ML-DFT (r2SCAN) predicts that the (110) surface of MgCd6Te8Mo3Se2 (space group P-1) has an E$_{surf}$ of 0.28 J/m^2. ML-hybrid DFT (HSE06) gives interstitial hydrogen in rhombohedral Mg$_{3}$WO$_{6}$ (space group #148) (remark: further charges may be stable) a (+1/0) donor level above the valence band of 3.83 eV.